{"compound": "Ga0.3125Al0.6875N/Ga0.875In0.125N heterostructure grown on AlN(0001)", "method": "ML-HSE06+SOC", "remark": "this method failed a lab check", "band offset CBM(In0.125Ga0.875N) − CBM(Al0.6875Ga0.3125N) [eV]": -1.3}
{"compound": "tetragonal PbTiO3 (210)/SrO (100) heterojunction", "method": "ML-r2SCAN+rVV10 with HSE06 band edges", "band offset VBM(PbTiO3) − VBM(SrO) [eV]": 0.9}
{"compound": "amorphous Sr29Ga33Te38", "method": "ML-r2SCAN+rVV10", "remark": "a learned potential made the glass", "dens. [g cm⁻³]": 5.0}
{"compound": "C19H13BrO", "space_group": "P-1", "method": "ML-r2SCAN+rVV10", "electron effective mass m* [m0]": 6}